Machine-learning estimates for real and hypothetical materials

Calculations on tetragonal Sr$_8$PdAu$_5$ intermetallic (I$\bar{4}$, no. 82) with ML-r²SCAN yield a second-order elastic constant C$_{13}$ of 23 GPa.

Calculations on trigonal SrScPt$_2$Ga$_2$ intermetallic (P$\bar{3}$m1, no. 164) with ML-r²SCAN yield a second-order elastic constant C$_{13}$ of 49 GPa.

With ML-r²SCAN, we obtain for Ti4TaC4 (I4/m) a second-order elastic constant C$_{13}$ of 117 GPa.

With ML-r²SCAN, we obtain for tetragonal Mn$_3$Co$_3$B$_2$ (manganese cobalt boride) (P$\bar{4}$2m, no. 111) a second-order elastic constant C$_{13}$ of 130 GPa.

With ML-r²SCAN, we obtain for tetragonal ordered LaNiGe$_{0.5}$Si$_{0.5}$ (P4mm, no. 99) a second-order elastic constant C$_{13}$ of 53 GPa.

With ML-r²SCAN+rVV10, we obtain for YGa3Sb4 (P3m1) a second-order elastic constant C$_{13}$ of 32 GPa.

Calculations on TeHf6Nb5 (Immm) with ML-r²SCAN yield a second-order elastic constant C$_{13}$ of 100 GPa.

With ML-r²SCAN, we obtain for orthorhombic Sn$_4$LuIrO$_8$ (tin lutetium iridium oxide) (Cmmm, no. 65) a second-order elastic constant C$_{13}$ of 79 GPa.

With ML-r²SCAN+rVV10, we obtain for tetragonal Sc$_5$AlSe$_2$ (scandium aluminum selenide) (I4/mmm, no. 139) a second-order elastic constant C$_{13}$ of 45 GPa.

With ML-r²SCAN+rVV10, we obtain for orthorhombic Sr$_{21}$Te$_4$Mo$_{16}$Pt$_3$ (Cmcm, no. 63) a second-order elastic constant C$_{13}$ of 25 GPa.

With ML-r²SCAN, we obtain for tetragonal MnGaAl$_2$ intermetallic (P4$_2$/mnm, no. 136) a second-order elastic constant C$_{13}$ of 42 GPa.

With ML-r²SCAN, we obtain for tetragonal Be$_8$Po$_3$TeSe$_4$ (P$\bar{4}$m2, no. 115) a second-order elastic constant C$_{13}$ of 39 GPa.

With ML-r²SCAN, we obtain for rhombohedral LaMgPd$_4$Ga$_2$ intermetallic (R$\bar{3}$m, no. 166) a second-order elastic constant C$_{13}$ of 78 GPa.

Calculations on rhombohedral BaLa$_2$RuO$_6$ (barium lanthanum ruthenium oxide) (R3, no. 146) with ML-r²SCAN yield a second-order elastic constant C$_{13}$ of 73 GPa.

Calculations on orthorhombic CaFe$_4$Pt intermetallic (Cmmm, no. 65) with ML-r²SCAN yield a second-order elastic constant C$_{13}$ of 80 GPa.

With ML-r²SCAN, we obtain for Ca2GaMoW4 (Pmm2) a second-order elastic constant C$_{13}$ of 49 GPa.

Calculations on tetragonal LaMnIn$_4$Pd$_3$Au (I$\bar{4}$m2, no. 119) with ML-r²SCAN yield a second-order elastic constant C$_{13}$ of 82 GPa.

With ML-r²SCAN, we obtain for rhombohedral Ba$_5$Nd$_3$F$_{19}$ (barium neodymium fluoride) (R3m, no. 160) a second-order elastic constant C$_{13}$ of 50 GPa.

Calculations on hexagonal Sr$_2$Ca$_2$S$_3$Si$_5$ (P$\bar{6}$m2, no. 187) with ML-r²SCAN yield a second-order elastic constant C$_{13}$ of 32 GPa.

Calculations on Ba15In2Co14Ag8Sn (Pm) with ML-r²SCAN yield a second-order elastic constant C$_{13}$ of 21 GPa.

Calculations on TiLa3GeS7 (C2, no. 5) with ML-r²SCAN yield a second-order elastic constant C$_{13}$ of 45 GPa.

Calculations on trigonal Zr$_2$Sc$_4$Ge$_3$B (P3m1, no. 156) with ML-r²SCAN yield a second-order elastic constant C$_{13}$ of 49 GPa.

Calculations on monoclinic ordered Cs$_{0.5}$K$_{0.5}$TlBr$_2$ (P2/m, no. 10) with ML-r²SCAN+rVV10 yield a second-order elastic constant C$_{13}$ of 15 GPa.

Calculations on Sc3Se4 (P1) with ML-r²SCAN yield a second-order elastic constant C$_{13}$ of 36 GPa.

Calculations on La2Y3Zn7SbPt4 (P63/mmc) with ML-r²SCAN yield a second-order elastic constant C$_{13}$ of 65 GPa.

With ML-r²SCAN, we obtain for tetragonal Rb$_2$KZrOF$_5$ (I4mm, no. 107) a second-order elastic constant C$_{13}$ of 21 GPa.

With ML-r²SCAN, we obtain for ZnNi2HoGe2 (P-3m1, no. 164) a second-order elastic constant C$_{13}$ of 80 GPa.

With ML-r²SCAN+rVV10, we obtain for Ca6P3N (P-1) a second-order elastic constant C$_{13}$ of 33 GPa.

With ML-r²SCAN, we obtain for orthorhombic Li$_2$Rh$_3$Si$_2$ (lithium rhodium silicide) (Pbam, no. 55) a second-order elastic constant C$_{13}$ of 107 GPa.

Calculations on rhombohedral Al$_3$Cu$_9$Sn$_3$Ge$_2$P$_7$ (R3, no. 146) with ML-r²SCAN+rVV10 yield a second-order elastic constant C$_{13}$ of 58 GPa.

With ML-r²SCAN, we obtain for trigonal Ti$_2$Mo$_6$Al intermetallic (P$\bar{3}$m1, no. 164) a second-order elastic constant C$_{13}$ of 149 GPa.

Calculations on tetragonal TaPdPt$_6$ intermetallic (P4/mmm, no. 123) with ML-r²SCAN yield a second-order elastic constant C$_{13}$ of 219 GPa.